Within ML-r²SCAN+rVV10, CH2ClF in F23 is found to have an effective mass of a hole (m*$_h$) of 8 m_0.

Within ML-r²SCAN+rVV10, RuAl(110)/Sr-terminated SrMoO$_3$(001) (cubic perovskite structure) (remark: this method failed a lab check) is found to have an interface separation energy of 1.3 J m⁻².

Within ML-r²SCAN, the (10$\bar{1}$3) facet of trigonal AlTi$_6$O$_3$ in P$\bar{3}$m1 is found to have a γ$_{surf}$ of 1.8 J m⁻².

orthorhombic sodium gadolinium fluoride in Pnma was studied in ML-r²SCAN, where its lattice contribution to the thermal conductivity at 300 K (directional average, single isotope per element, r2SCAN + BTE) equals 2.0 W m-1 K-1.

a two-layer Au$_2$Se$_3$O$_{10}$ slab was studied in ML-r²SCAN+rVV10 (remark: this method failed a lab check), where its separation energy per unit area equals 0.40 J m⁻².

The (10$\bar{1}$1) facet of rhombohedral SrPd$_2$Sb in R$\bar{3}$m was studied in ML-r²SCAN, where its work function equals 3.6 eV.

monoclinic Li(ClO$_3$)$_2$·2H$_2$O in P2$_1$/c was studied in ML-r²SCAN+rVV10 (remark: without LO-TO splitting), where its maximum zone-center phonon frequency (no LO-TO splitting) equals 3630 1/cm.

a cubic FeRh(100)/tetragonal WO$_3$(001) junction, fit 2 was studied in ML-r²SCAN+rVV10 (remark: this method failed a lab check), where its work of separation per unit area equals 1.6 J m⁻².

non-crystalline Zn-Ge-In-O (cation ratio Zn:Ge:In = 74:21:5) was studied in ML-r²SCAN+rVV10 (remark: a learned potential made the glass), where its volumetric mass density equals 5.3 g/cc.

the Al(P) alloy at 400 K was studied in ML-r²SCAN, where its free energy of solute segregation to grain boundaries equals -0.6 eV.

trigonal ZnGaClO$_6$ in P312 was studied in ML-r²SCAN, where its electron effective mass equals 0.4 m_0.

tetragonal Ca$_2$CuIn in I4 was studied in ML-r²SCAN, quasi-harmonic to first order, where its average linear CTE at 300 K (r2SCAN) equals 20 ×10⁻⁶ K⁻¹.

Within ML-r²SCAN+rVV10 with HSE06 band edges, the Cd(10$\bar{1}$0)–single-layer ZrNCl interface (remark: this method failed a lab check) is found to have a Schottky barrier to the conduction band of 0.2 eV.

trigonal Ti$_6$Nb$_4$Ge$_4$N$_{17}$ in P$\bar{3}$m1 was studied in ML-r²SCAN, where its shear modulus μ equals 72 GPa.

Within ML-r²SCAN, the (10$\bar{1}$0) facet of trigonal SbBeO(PO$_4$) in P3$_1$ is found to have a γ$_{surf}$ of 0.6 J m⁻².

Within ML-r²SCANh, cubic Sr$_3$Ge$_{53}$Pt$_3$Pb in F$\bar{4}$3m is found to have an ε(0) of 25.